Neural-network predictions for known or invented materials (not first-principles results):

## amorphous Ti53Ba47 oxide
ML-r2SCAN+rVV10 results
remark: a learned potential made the glass
average bond length: 2.407 Å